Estimates only: a machine-learned model predicted what each named method would give, and no value below is a calculation or measurement. Some random noise has been added.

For a defect pair in SiGe, ordered as zinc blende (the real alloy is random) with Zr on the Si sublattice next to Fe at a site normally held by Ge (remark: all defects neutral), the binding energy at the surrogate HSE06 level of theory is 1.93 eV.
Here the relaxed work of adhesion for the Bi(0001)/Ta2C(01-12) (anti-CdI2 structure) stack with 2.2e14 C atoms per square centimetre between the layers (remark: this method has passed no lab check, and failed one on pairs that react) is given by surrogate r2SCAN+rVV10 as 1.5 J/m².
Within the surrogate r2SCAN approximation, the interface segregation energy for the Se_Si substitutional defect at the interface of SiGe(001) with an overlayer of amorphous Al0.9Mg0.1O1.45 (remark: an idealized interface; a learned potential made the glass) takes the value -1.80 eV.
According to surrogate HSE06, the pair binding strength (energy by which the neutral pair lies below its separate neutral constituents) for Ag at a site normally held by W in the first coordination shell of substitutional Br on the Se site in bulk 2H-WSe2 equals 2.2 eV.
The surrogate HSE06 number for the neutral-pair binding energy of one P atom in place of a host O atom directly beside the Pt_Zr substitutional defect in zircon, ZrSiO4 is about 3.5 eV.
Property: relaxed film-substrate work of separation; system: Os(0001) bonded to rhenium diboride-type ReB2(11-20) with N at a coverage of 1/4 ML in between (remark: this method has passed no lab check, and failed one on pairs that react); surrogate r2SCAN+rVV10 value: 4.68 J/m2.
The table lists the surrogate r2SCAN impurity-modified work of separation for Pb(001) bonded to Sn-ended 211 MAX-type Zr2SnC(0001) with a sheet density of 1.2e15 C atoms per cm² in between (remark: not checked against measurements) as 0.7 J/m².
Property: trapping energy (energy released when the neutral cluster binds one more neutral interstitial); system: the defect in silicon made by adding an extra F atom between lattice sites to a cluster of four Zn substituted next to a vacancy; surrogate HSE06 value: 3.1 eV.
